Rough figures, taken from calculations and perturbed at random

Q: What does approximate r2SCAN give for Au in interstitial configuration [+1] in AlAs (zinc-blende)?
A: The migration energy (in all three dimensions) is 0.09 eV.

Q: What does approximate r2SCAN give for migration of interstitial Ti in BN (F-43m) (zinc-blende, charge +2)?
A: The long-range migration barrier (in all three dimensions) is 1.13 eV.

Q: What does approximate r2SCAN give for mobile interstitial Ru carrying total charge +1 in InGaAs2 (ordered zinc-blende, unpaired electrons: 1) (remark: The search reached its limit of time before it had tried every likely hop, so a lower path is likelier than usual)?
A: The migration enthalpy (within the (0 0 1) plane) is 0.42 eV.

Task: estimate the approximate r2SCAN result for Ni_Zn with a neighbouring V_Zn in charge state -2 in wurtzite ZnO (unpaired electrons: 2).
Answer: migration barrier (within the (0 0 1) plane) 0.63 eV

Q: What does approximate r2SCAN give for interstitially diffusing In in charge state +1 in GaN (wurtzite) (remark: In r2SCAN a form with the displaced host atom further from the guest, or the host further rearranged, lies up to 0.2 eV below the lowest compact form)?
A: The rate-limiting migration barrier (within the (0 0 1) plane) is 1.63 eV.

Task: estimate the approximate HSE result for interstitial vanadium diffusion in SiGe (No. 216) (ordered zinc-blende, q=+2, unpaired electrons: 3).
Answer: migration energy (E$_m$) for three-dimensional transport 1.04 eV

Q: What does approximate HSE06 give for the In interstitial in charge state +1 in GeO2 (P3121) (α-quartz) (remark: The lowest form's or the saddle's largest moves, in the smaller cell and then in HSE06, add up to over 0.8 Å, so HSE06's value is less sure)?
A: The activation energy for migration (along [0 0 1]) is 0.63 eV.

Task: estimate the approximate r2SCAN result for vacancy-assisted B on Al sites (with V_Al) [-3] in AlN (P63mc) (wurtzite).
Answer: kinetic barrier to long-range diffusion (within the (0 0 1) plane) 1.86 eV